These calculated values have been blurred a little, so none is exact.

Density functional theory with approximate r²SCAN puts the lowest energy found relative to the nearest pair (charge -3, 4.92 Å apart) for the complex formed by substitutional nitrogen on the oxygen site and substitutional barium on the hafnium site in baddeleyite-type HfO2 at -0.7 eV.
The table lists the approximate r²SCAN lowest energy found relative to the nearest pair (charge 0, 5.68 Å apart) for the complex formed by a silicon substitutional and a carbon substitutional in Ge as about 0.32 eV.
Q: What is the approximate r²SCAN lowest energy found relative to the nearest pair (charge 0, 2.52 Å apart) for Al on C's site next to P on C's site in C (Fd-3m)? A: about -1.82 eV.
The value we adopt for the approximate r²SCAN lowest energy found relative to the nearest pair (charge 0, 3.85 Å apart) of La on Al's site next to Y on Al's site in alpha-Al2O3 (R-3c) is 0.5 eV.
For a system consisting of the complex formed by substitutional sodium on the zinc site and substitutional sodium on the zinc site in zinc-blende ZnS, the approximate r²SCAN lowest energy found relative to the nearest pair (charge -2, 5.39 Å apart) is -0.24 eV.
Result for the complex formed by substitutional nitrogen on the oxygen site and substitutional magnesium on the scandium site in cubic Sc2O3 (Ia-3), approximate r²SCAN level, lowest energy found relative to the nearest pair (charge -2, 4.0 Å apart): -0.4 eV.
Result for B on Ge's site next to Sn on Ge's site in diamond-cubic Ge (Fd-3m), approximate r²SCAN level, lowest energy found relative to the nearest pair (charge -1, 5.68 Å apart): about -0.01 eV.
The lowest energy found relative to the nearest pair (charge +1, 4.87 Å apart) that approximate r²SCAN assigns to the complex formed by an oxygen-site vacancy and substitutional scandium on the hafnium site in monoclinic HfO2 (P21/c) is 0.42 eV.
For the complex formed by substitutional lithium on the aluminum site and substitutional germanium on the aluminum site in AlN, the approximate r²SCAN lowest energy found relative to the nearest pair (charge -1, 4.37 Å apart) is 0.47 eV.
